Estimated by a model fitted to DFT

cassiterite (SnO₂), calcium dopant on a tin site complexed with an yttrium dopant on a tin site by ML-predicted HSE06 (remark: shallow levels aren't counted) -> E(0/1-) - E_VBM 1.19 eV
rhombohedral LaAlO₃ (space group R3̄c), beryllium dopant on an aluminum site complexed with a carbon dopant on a lanthanum site by ML-HSE06 -> E_bind for (Be_Al–C_La)²⁻ formed from Be_Al¹⁻ + C_La¹⁻ (positive means attraction) 0.3 eV
wurtzite GaN (space group P63mc), F on N's site next to S on N's site by estimated HSE06 -> E_bind for (F_N–S_N)³⁺ formed from F_N²⁺ + S_N¹⁺ (positive means attraction) -0.79 eV
wurtzite AlN (space group P63mc), vacancy of Al next to interstitial Mn by ML-estimated HSE06 (remark: shallow levels aren't counted) -> E(1-/2-) - E_VBM 3.34 eV
C (space group Fd3̄m), substitutional zinc dopant complexed with an interstitial nickel atom by ML-estimated HSE06 (remark: shallow levels aren't counted) -> E_CBM - E(1+/0) 4.21 eV
diamond cubic Si (space group Fd-3m), Ag on Si's site next to Al on Si's site by surrogate HSE06 -> E_bind for (Ag_Si–Al_Si)¹⁻ formed from Ag_Si⁰ + Al_Si¹⁻ (positive means attraction) 0.75 eV
C-type Y₂O₃, gallium dopant on an oxygen site complexed with a zirconium dopant on an yttrium site by surrogate HSE06 -> E_bind for EF = Ev + Eg/2 (positive means attraction) 0.51 eV
baddeleyite-type HfO₂, nitrogen dopant on an oxygen site complexed with a hafnium vacancy defect by estimated HSE06 -> E_bind for neutral defects (positive means attraction) 4.17 eV
wurtzite ZnO (space group P6₃mc), iron dopant on a zinc site complexed with a titanium dopant on a zinc site by ML-predicted HSE06 (remark: shallow levels aren't counted) -> E(3+/2+) - E_VBM 0.81 eV
zinc blende ZnSe (space group F4̄3m), barium diffusing interstitially, doubly positive by ML-HSE06 -> migration barrier 1.15 eV
InGaZnO4 (space group P2/m), vacancy of Zn next to interstitial In, an ordered alloy by ML-predicted HSE06 (remark: shallow levels aren't counted) -> E(2+/1+) - E_VBM 0.06 eV
4H-SiC, chlorine dopant on a carbon site complexed with a nitrogen dopant on a carbon site by estimated HSE06 -> E_bind for (Cl_C–N_C)²⁺ formed from Cl_C¹⁺ + N_C¹⁺ (positive means attraction) -0.07 eV
hexagonal GeO₂, germanium divacancy by estimated HSE06 -> E_bind for (v_Ge–v_Ge)¹⁻ formed from v_Ge¹⁻ + v_Ge⁰ (positive means attraction) 2.45 eV
theta-Al2O3 (space group C2/m), C on Al's site next to S on O's site by ML-HSE06 (remark: shallow levels aren't counted) -> E(0/1-) - E_VBM 4.76 eV
beta-Ga₂O₃, molybdenum dopant on a gallium site complexed with an oxygen vacancy defect by surrogate HSE06 -> E_bind for EF = Ev + Eg/2 (positive means attraction) -0.64 eV
TiSi2 (space group Fddd), Sr migration by the vacancy mechanism, C54, on Ti's site, paired with a vacancy of Ti by estimated r²SCAN -> migration barrier 3.72 eV
β-Si₃N₄, scandium dopant on a silicon site complexed with an interstitial oxygen atom by ML-estimated HSE06 -> E_bind for (Sc_Si–Oᵢ)⁰ formed from Sc_Si⁰ + Oᵢ⁰ (positive means attraction) 1.13 eV
ZnTe (space group F-43m), Sb on Zn's site next to W on Zn's site by ML-predicted HSE06 (remark: shallow levels aren't counted) -> E(0/1-) - E_VBM 1.38 eV
monoclinic ZrO₂, tantalum dopant on a zirconium site complexed with a zinc dopant on a zirconium site by estimated HSE06 (remark: shallow levels aren't counted) -> E(2+/1+) - E_VBM 0.39 eV
zinc blende Si₀.₅Ge₀.₅, bismuth dopant on a silicon site complexed with a phosphorus dopant on a germanium site, modeled as an ordered alloy by ML-estimated HSE06 -> E_bind for (Bi_Si–P_Ge)⁰ formed from Bi_Si¹⁻ + P_Ge¹⁺ (positive means attraction) 0.94 eV
zinc blende CdTe (space group F4̄3m), carbon dopant on a tellurium site complexed with a sodium dopant on a cadmium site by ML-HSE06 (remark: shallow levels aren't counted) -> E(1-/3-) - E_VBM 0.96 eV
cubic CeO₂, boron dopant on a cerium site complexed with a gallium dopant on a cerium site by ML-predicted HSE06 -> E_bind for (B_Ce–Ga_Ce)²⁻ formed from B_Ce¹⁻ + Ga_Ce¹⁻ (positive means attraction) 0.44 eV
bixbyite Sc₂O₃ (space group Ia3̄), vacancy-mediated chlorine diffusion on the oxygen sublattice, singly positive by surrogate r²SCAN -> migration barrier 2.92 eV
molybdenite (MoS₂) (space group P6₃/mmc), oxygen dopant on a sulfur site complexed with an yttrium dopant on a molybdenum site by ML-predicted HSE06 -> E_bind for neutral defects (positive means attraction) 0.82 eV